Estimates for ideal, clean interfaces

According to ML-estimated r²SCAN+rVV10, Ni3Si (110)/IrAs3 (110) (remark: this method failed a lab check: work of separation) has a W_sep of 3.3 J/m2.

According to ML-estimated r²SCAN+rVV10, Pd (100)/InAs (110) (remark: this method failed a lab check: work of separation) has a W_sep of 2.71 J/m2.